Surrogate-model predictions

At the surrogate HSE06 hybrid DFT level, Cl on O's site next to interstitial C in alpha-quartz GeO2 (P3121) shows an E_b ((Cl_{O}-C_{i})^+ from Cl_{O}^+ + C_{i}^0, positive means attraction) of 0.44 eV. According to ML-estimated HSE06 hybrid DFT, the boron-beryllium pair (B_{Hf}–Be_{i}) in m-HfO2 (remark: shallow levels aren't counted) has a transition level ε(+/-) measured from the VBM of 4.34 eV. According to ML-estimated HSE06 hybrid DFT, the beryllium-nitrogen pair (BeSn–NO) in tetragonal rutile O2Sn has an E_b ((Be_{Sn}-N_{O})^2+ from Be_{Sn}^0 + N_{O}^2+, positive means attraction) of 4.01 eV. At the ML-HSE06 hybrid DFT level, interstitial Cu next to interstitial F in α-Al2O3 (R-3c) (remark: shallow levels aren't counted) shows a transition level ε(0/2-) measured from the VBM of 7.54 eV. According to estimated HSE06 hybrid DFT, the germanium-lithium pair (GeSi–LiSi) in quartz (O2Si) (P3221, No. 154) (remark: shallow levels aren't counted) has an acceptor ionization energy (0/-) of 2.23 eV. At the ML-estimated HSE06 hybrid DFT level, the yttrium-sodium pair (Y_{Al}–Na_{i}) in wurtzite AlN shows an E_b ((Y_{Al}-Na_{i})^- from Y_{Al}^0 + Na_{i}^-, positive means attraction) of 0.74 eV. According to ML-predicted HSE06 hybrid DFT, B on Si's site next to Y on Si's site in ZrSiO4 (I41/amd) has an E_b ((B_{Si}-Y_{Si})^2+ from B_{Si}^+ + Y_{Si}^+, positive means attraction) of 1.32 eV. At the surrogate HSE06 hybrid DFT level, the phosphorus-titanium pair (PC–TiC) in 4H-CSi (P63mc, No. 186) shows an E_b ((P_{C}-Ti_{C})^+ from P_{C}^+ + Ti_{C}^0, positive means attraction) of 0.01 eV. According to ML-HSE06 hybrid DFT, the beryllium-sodium pair (Be_{C}–Na_{i}) in diamond (C) (remark: shallow levels aren't counted) has an acceptor ionization energy (0/-) of 1.44 eV. According to ML-HSE06 hybrid DFT, the hydrogen-phosphorus pair (HSi–PSi) in c-Si has an E_b (E_F = E_v + E_g/2, positive means attraction) of 0.58 eV. At the ML-HSE06 hybrid DFT level, the carbon-iron pair (C_{N}–Fe_{i}) in beta-N4Si3 shows an E_b (p-type limit, E_F = E_v, positive means attraction) of 0.47 eV. At the ML-HSE06 hybrid DFT level, Zr_{i} diffusion in zinc-blende SZn (charge state +1) shows a migration barrier of 1.33 eV. According to ML-r2SCAN meta-GGA, diffusion of the Sr_{Ga}-v_{Ga} complex in β-Ga2O3 (charge state -4) has a migration barrier of 2.4 eV. According to ML-predicted HSE06 hybrid DFT, C on As's site next to interstitial vanadium (V, which isn't a vacancy) in cubic BAs (F-43m) has an E_b ((C_{As}-vanadium_{i})^- from C_{As}^- + vanadium_{i}^0, positive means attraction) of 0.57 eV. According to ML-estimated HSE06 hybrid DFT, the indium-tin pair (InHf–SnHf) in tetragonal HfO4Si (I41/amd, No. 141) (remark: shallow levels aren't counted) has a transition level ε(+/0) measured from the VBM of 0.11 eV. At the ML-HSE06 hybrid DFT level, As on Sc's site next to Sn on Sc's site in cubic Sc2O3 (Ia-3) shows an E_b ((As_{Sc}-Sn_{Sc})^3- from As_{Sc}^2- + Sn_{Sc}^-, positive means attraction) of 0.21 eV. At the estimated HSE06 hybrid DFT level, the nitrogen-phosphorus pair (NO–PLa) in rhombohedral perovskite AlLaO3 shows an E_b ((N_{O}-P_{La})^+ from N_{O}^- + P_{La}^2+, positive means attraction) of 1.31 eV. According to ML-estimated HSE06 hybrid DFT, the beryllium-iron pair (BeW–FeW) in 2H-Se2W has an E_b ((Be_{W}-Fe_{W})^3- from Be_{W}^3- + Fe_{W}^0, positive means attraction) of 0.05 eV. At the ML-estimated HSE06 hybrid DFT level, S on N's site next to Ta on B's site in BN (F-43m) (remark: shallow levels aren't counted) shows a transition level ε(+/0) measured from the VBM of 4.26 eV. At the ML-predicted HSE06 hybrid DFT level, Nb on Ga's site next to interstitial O in zinc-blende GaAs (F-43m) (remark: shallow levels aren't counted) shows a transition level ε(+/0) measured from the VBM of 0.66 eV. At the ML-estimated HSE06 hybrid DFT level, Ti on Zn's site next to a vacancy of Zn in InGaZnO4 (P2/m) (an ordered alloy) shows an E_b ((Ti_{Zn}-v_{Zn})^+ from Ti_{Zn}^2+ + v_{Zn}^-, positive means attraction) of 1.27 eV. According to estimated HSE06 hybrid DFT, the silicon-tungsten pair (SiP–WIn) in ZB InP (remark: shallow levels aren't counted) has a transition level ε(+/0) measured from the VBM of 1.01 eV. At the estimated HSE06 hybrid DFT level, the silicon-fluorine pair (Si_{Al}–F_{i}) in zinc-blende AlAs (F-43m, No. 216) shows an E_b ((Si_{Al}-F_{i})^2+ from Si_{Al}^+ + F_{i}^+, positive means attraction) of -0.28 eV. At the ML-estimated HSE06 hybrid DFT level, P on S's site next to interstitial O in 2H-MoS2 (P63/mmc) shows an E_b (neutral pair from neutral constituents, positive means attraction) of 0.44 eV. According to surrogate HSE06 hybrid DFT, the boron-phosphorus pair (BSi–PO) in sinoite (N2OSi2) (remark: shallow levels aren't counted) has a transition level ε(4+/3+) measured from the VBM of 0.08 eV. At the surrogate HSE06 hybrid DFT level, a pair made of a germanium-on-lanthanum substitution and a vanadium interstitial defect in hexagonal La2O3 (P-3m1, No. 164) shows an E_b (neutral pair from neutral constituents, positive means attraction) of 2.8 eV. At the ML-predicted HSE06 hybrid DFT level, the silver-phosphorus pair (AgW–PW) in 2H-S2W (P63/mmc, No. 194) (remark: shallow levels aren't counted) shows a transition level ε(2-/3-) measured from the VBM of 1.4 eV. At the surrogate HSE06 hybrid DFT level, the aluminum-sodium pair (AlIn–NaIn) in bixbyite In2O3 shows an E_b ((Al_{In}-Na_{In})^- from Al_{In}^0 + Na_{In}^-, positive means attraction) of 0.49 eV. At the estimated HSE06 hybrid DFT level, C on O's site next to interstitial O in monoclinic ZrO2 (P21/c) shows an E_b ((C_{O}-O_{i})^2- from C_{O}^0 + O_{i}^2-, positive means attraction) of 1.39 eV. According to estimated r2SCAN meta-GGA, diffusion of the Zr_{Be}-v_{Be} complex in wurtzite BeO (charge state 0) has a migration barrier of 2.45 eV. At the surrogate HSE06 hybrid DFT level, diffusion of the Nb_{Ge}-v_{Ge} complex in diamond-cubic Ge (charge state +1) shows a migration barrier of 1.4 eV. According to ML-estimated HSE06 hybrid DFT, the tantalum-cobalt pair (Ta_{Zn}–Co_{i}) in B4 OZn has an E_b (n-type limit, E_F = E_c, positive means attraction) of -0.31 eV.